Machine-learning estimates, not calculations

{"formula": "CuAu-type InGaAs2", "case": "K atom at an interstitial site beside a Ta atom occupying an In site, an ordered alloy", "xc": "surrogate HSE06", "remark": "shallow levels aren't counted", "thermodynamic charge transition level (+3/+2) from the valence band [eV]": 0.05}
{"formula": "c-Si", "case": "Cl at an interstitial site with the Pd_Si substitutional defect as its nearest neighbour", "xc": "estimated HSE06", "reaction energy gain for Pd_Si(-1) + Cl_i(+1) → Pd_Si–Cl_i(0) [eV]": 1.25}
{"formula": "wurtzite BeO", "sg": "P63mc", "case": "Hf on Be's site next to interstitial O", "xc": "estimated HSE06", "neutral complex dissociation energy [eV]": 7.05}
{"formula": "zinc-blende boron monoarsenide", "case": "pair made of carbon substituting for arsenic and an interstitial vanadium atom", "xc": "ML-predicted HSE06", "binding energy Eb (isolated defects minus complex) for neutral defects [eV]": 2.37}
{"formula": "θ-Al2O3", "case": "Ta on the Al sublattice and C at a site normally held by O side by side", "xc": "surrogate HSE06", "pair binding energy at total charge 0 [eV]": 2.85}
{"formula": "zinc-blende GaP", "sg": "F-43m", "case": "complex of Sc in place of one Ga atom and Sr on the Ga site", "xc": "estimated HSE06", "binding energy (positive if they attract) (Sc_Ga(0) + Sr_Ga(+1) → Sc_Ga–Sr_Ga(+1)) [eV]": 0.09}
{"formula": "GeO2", "case": "Mo in interstitial configuration in charge state +2, rutile", "xc": "ML-HSE06", "energy barrier for diffusion (excluding formation) [eV]": 1.87}
{"formula": "monoclinic ZrO2", "case": "Be substituting for Zr with Y on the Zr sublattice as its nearest neighbour", "xc": "ML-predicted HSE06", "remark": "shallow levels aren't counted", "(-1/-3) level measured from the valence band maximum [eV]": 1.89}
{"formula": "hexagonal La2O3", "case": "nearest-neighbour configuration of one Cu atom in place of a host La atom and a single C atom replacing La", "xc": "estimated HSE06", "fixed-charge binding energy (q = +2) [eV]": 1.04}
{"formula": "4H-SiC", "case": "complex of substitutional scandium on the carbon sublattice and a nitrogen interstitial", "xc": "ML-estimated HSE06", "binding energy for all-neutral constituents [eV]": 1.54}
{"formula": "ceria (CeO2)", "sg": "Fm-3m", "case": "Li_Ce-Zn_Ce pair", "xc": "ML-estimated HSE06", "remark": "shallow levels aren't counted", "depth of the -1/-2 level below the CBM [eV]": 2.22}
{"formula": "bulk hexagonal BN", "case": "C on B's site next to I on N's site", "xc": "ML-HSE06", "Fermi-level-dependent binding energy at the conduction band's bottom [eV]": 2.26}
{"formula": "cuprite Cu2O", "case": "Zn-on-Cu substitution in the first coordination shell of one F atom in an interstitial position", "xc": "ML-estimated HSE06", "binding energy (positive if they attract) (Zn_Cu(+1) + F_i(-1) → Zn_Cu–F_i(0)) [eV]": 0.8}
{"formula": "anatase TiO2", "case": "Re_Ti-Y_Ti pair", "xc": "ML-estimated HSE06", "reaction energy gain for Re_Ti(+2) + Y_Ti(-1) → Re_Ti–Y_Ti(+1) [eV]": 0.2}
{"formula": "MgO", "sg": "Fm-3m", "case": "As migration by the interstitial mechanism, rock-salt, charge +1", "xc": "ML-estimated HSE06", "activation energy for migration [eV]": 1.04}
{"formula": "HfO2", "sg": "P21/c", "case": "N(i) [-3], monoclinic", "xc": "estimated HSE06", "diffusion barrier [eV]": 2.34}